Learned estimates of DFT results for real and hypothetical materials (not first-principles results):

We ran ML-RPBE on monoclinic OTi2(33-1) surface (space group Cc, no. 9) and found that its RPBE adsorption energy of OH is -2.22 eV. We ran ML-r2SCAN meta-GGA on tetragonal V5CoIr4(111) surface (space group P4/mmm, no. 123) and found that its ΔE_CO* (r2SCAN) is -2.41 eV. When the (213) surface of BaCoGe3 (space group I4mm) is calculated with ML-r2SCAN meta-GGA, the ΔE_H2O* (r2SCAN) is -0.79 eV. We ran ML-RPBE on orthorhombic Y2Pt2Ga(001) surface (space group Immm, no. 71) and found that its H adsorption energy (RPBE) is -0.29 eV. We ran an ML model of the study of adsorption in HSE06 (starting from r²SCAN's structures) on the (101) surface of Pa2NHSe2 (space group Ibam) and found that its OH adsorption energy (HSE06) is -1.65 eV. When the (10-12) surface of Cu3Ga (space group P63/mmc) is calculated with ML-RPBE, the N adsorption energy (RPBE) is 1.15 eV. We ran ML-RPBE on tetragonal Ag2HgGeTe4(001) surface (space group I-42m, no. 121) and found that its C adsorption energy (RPBE) is 4.65 eV. When orthorhombic MoGa(111) surface (space group Cmcm, no. 63) is calculated with ML-RPBE, the O adsorption energy (RPBE) is -0.50 eV. We ran ML-r2SCAN meta-GGA on tetragonal AgSn2(211) surface (space group I4/mcm, no. 140) and found that its O adsorption energy (r2SCAN) is 0.57 eV. We ran ML-RPBE on the (02-21) surface of NMg2Ni9 (space group R-3m) and found that its RPBE adsorption energy of CO is -1.93 eV. We ran ML-BEEF-vdW, on RPBE's structures on the (112) surface of SrB2 (space group I41/amd) and found that its E_ads(H) from BEEF-vdW is -0.80 eV. We ran ML-RPBE on hexagonal Sc5Ge3(10-10) surface (space group P63/mcm, no. 193) and found that its N adsorption energy (RPBE) is -2.50 eV. When trigonal Ti18Mn4Ge3MoC2(11-20) surface (space group P3m1, no. 156) is calculated with an ML model of the study of adsorption in HSE06+D4 (starting from r²SCAN+rVV10's structures), the HSE06+D4 adsorption energy of carbon is 0.43 eV. We ran an ML model of the study of adsorption in HSE06 (starting from r²SCAN's structures) on the (100) surface of YAu4Co (space group Cmmm) and found that its sulfur adsorption energy calculated with the HSE06 hybrid functional is -1.58 eV. When tetragonal Sc3In2Ga4(116) surface (space group I-42d, no. 122) is calculated with an ML model of the study of adsorption in HSE06 (starting from r²SCAN+rVV10's structures), the CO adsorption energy (HSE06) is -1.46 eV. When cubic Li2AgSn(111) surface (space group F-43m, no. 216) is calculated with ML-r2SCAN meta-GGA, the Cl adsorption energy (r2SCAN) is -2.10 eV. When tetragonal DyNi4P2(211) surface (space group P42/mnm, no. 136) is calculated with ML-RPBE, the RPBE adsorption energy of CH3 is 0.59 eV. We ran ML-RPBE on the (130) surface of Ge2Cu3Pd2 (space group Ibam) and found that its S adsorption energy (RPBE) is -0.77 eV. We ran ML-RPBE on the (101) facet of paulmooreite (Pb2As2O5) and found that its RPBE adsorption energy of CH3 is 1.82 eV. When orthorhombic Sm2RhSi(010) surface (space group Amm2, no. 38) is calculated with ML-RPBE, the RPBE adsorption energy of CO is -1.83 eV. We ran ML-RPBE on trigonal Sc2GeN3(10-12) surface (space group P-3m1, no. 164) and found that its RPBE adsorption energy of CO is -0.83 eV. When tetragonal NbGa2(110) surface (space group I4/mmm, no. 139) is calculated with an ML model of the study of adsorption in HSE06 (starting from r²SCAN's structures), the OH adsorption energy (HSE06) is -0.62 eV. When tetragonal RhAuIn4(001) surface (space group P4/mmm, no. 123) is calculated with ML-RPBE, the C adsorption energy (RPBE) is 4.23 eV. When orthorhombic TaNiSi(001) surface (space group Pnma, no. 62) is calculated with ML-RPBE, the H adsorption energy (RPBE) is -0.82 eV. When tetragonal ordered Hg0.2Zn0.8Se0.2S0.8(301) surface (space group I-4, no. 82) is calculated with an ML model of the study of adsorption in HSE06 (starting from r²SCAN's structures), the oxygen adsorption energy calculated with the HSE06 hybrid functional is 2.41 eV. We ran ML-RPBE on orthorhombic MgIn2SiN4(110) surface (space group Pmn21, no. 31) and found that its O adsorption energy (RPBE) is 1.67 eV. When tetragonal TiZn4(121) surface (space group I4/m, no. 87) is calculated with ML-RPBE, the O adsorption energy (RPBE) is -1.42 eV. When the (11-2) surface of Mo6As5 (space group C2/m) is calculated with ML-RPBE, the RPBE adsorption energy of OH is -0.41 eV. When orthorhombic Cr4GaB4(103) surface (space group Immm, no. 71) is calculated with ML-RPBE, the O adsorption energy (RPBE) is -0.85 eV. We ran ML-RPBE on triclinic LiYB4(001) surface (space group P1, no. 1) and found that its C adsorption energy (RPBE) is 2.31 eV. We ran an ML model of the study of adsorption in HSE06 (starting from r²SCAN's structures) on cubic RhAl3(111) surface (space group Pm-3m, no. 221) and found that its hydrogen adsorption energy calculated with the HSE06 hybrid functional is -0.21 eV. We ran ML-r2SCAN meta-GGA on tetragonal ZrMgAg5(110) surface (space group I-4m2, no. 119) and found that its ΔE_COOH* (r2SCAN) is -1.80 eV.